Machine-learning estimates.

At the ML-r2SCAN+rVV10 level, a neutral O vacancy in Ti3Cd2O8 (C2/m, No. 12) (O-rich) shows a formation energy of 4.70 eV.